Machine-learning estimates, not calculations

We ran ML-r2SCAN+rVV10 on the oP10-CrB4(100)/rock-salt LiF(100) interface (remark: this method failed a lab check: work of separation) and found that its work of separation is 1.1 J/m^2.

We ran ML-r2SCAN+rVV10 on P6/mmm LaGa2(10-11) on Fm-3m ZrN(100) and found that its work of separation is 1.47 J/m^2.

When Fm-3m Co2MnSn(100) on P63/mmc AuSn(10-10) is calculated with ML-r2SCAN+rVV10, the work of separation is 2.72 J/m^2.

When the cubic ScPd3(100)/tetragonal CaHI(001) interface is calculated with ML-r2SCAN+rVV10 (remark: this method failed a lab check: work of separation), the work of separation is 0.69 J/m^2.

We ran ML-r2SCAN+rVV10 on the AuCu3-type TmIn3(100)/orthorhombic BaGeO3(001) interface (remark: this method failed a lab check: work of separation) and found that its work of separation is 1.01 J/m^2.

When the tetragonal MoSi2(001)/tetragonal Ta2Ni(211) interface is calculated with ML-r2SCAN+rVV10, the work of separation is 4.45 J/m^2.

We ran ML-r2SCAN+rVV10 on the rhombohedral KSmS2(0001)/InSe(0001) [P63/mmc] interface and found that its work of separation is 0.24 J/m^2.

When the tetragonal ThOS(001)/cubic InSb(110) interface is calculated with ML-r2SCAN+rVV10, the work of separation is 0.25 J/m^2.

We ran ML-r2SCAN+rVV10 on the tetragonal Mo3B2(201)/zinc-blende AlSb(110) interface (remark: this method failed a lab check: work of separation) and found that its work of separation is 2.16 J/m^2.

We ran ML-r2SCAN+rVV10 on P42/mnm TaO2(110) on Fd-3m LiGa(111) and found that its work of separation is 1.08 J/m^2.

When a Zn(0001) coating on Si-ended La2SiO5(010) (X1 oxyorthosilicate type) is calculated with ML-r2SCAN+rVV10 (remark: this method failed a lab check: a work of adhesion's change between two substrates), the work of separation is 0.51 J/m^2.

When a RuAl(110) coating on W5Si3(101) (W5Si3 type) is calculated with ML-r2SCAN+rVV10 (remark: this method has passed no lab check, and failed one on pairs that react), the work of separation is 4.29 J/m^2.

We ran ML-r2SCAN+rVV10 on the CsCl-type NdZn(110)/cubic KCl(110) interface (remark: this method failed a lab check: work of separation) and found that its work of separation is 0.52 J/m^2.

When the cubic BaNbO3(110)/α-Pt2Si(101) interface is calculated with ML-r2SCAN+rVV10, the work of separation is 1.42 J/m^2.

When Fm-3m AgBr(100) on Fd-3m Ge(111) is calculated with ML-r2SCAN+rVV10, the work of separation is 0.93 J/m^2.

When a Rh(111) coating on CdF2(111) (fluorite type) is calculated with ML-r2SCAN+rVV10 (remark: this method failed a lab check: a work of adhesion's change between two substrates), the work of separation is 0.98 J/m^2.

When the tetragonal FePd(001)/C15 YRh2(100) interface is calculated with ML-r2SCAN+rVV10, the work of separation is 4.21 J/m^2.

We ran ML-r2SCAN+rVV10 on F-43m YNiBi(110) on Pnma GeSe(100) and found that its work of separation is 1 J/m^2.

We ran ML-r2SCAN+rVV10 on the pyrite-type PdAs2(100)/orthorhombic Cu2GeTe3(010) interface and found that its work of separation is 0.76 J/m^2.

When Fm-3m AgCl(110) on Pnma CaZrO3(100) is calculated with ML-r2SCAN+rVV10, the work of separation is 1.24 J/m^2.

When an Ir(111) coating on HfN(110) (rock salt type) is calculated with ML-r2SCAN+rVV10 (remark: this method has passed no lab check, and failed one on pairs that react), the work of separation is 4.26 J/m^2.

We ran ML-r2SCAN+rVV10 on R-3 SbI3(01-12) on P-421m BaSe3(100) and found that its work of separation is 0.48 J/m^2.

We ran ML-r2SCAN+rVV10 on the cubic SrTl(110)/cubic RbGeI3(110) interface (remark: this method failed a lab check: work of separation) and found that its work of separation is 0.73 J/m^2.

We ran ML-r2SCAN+rVV10 on the fcc Cu(111)/cubic Rb2O(100) interface (remark: this method failed a lab check: work of separation) and found that its work of separation is 0.58 J/m^2.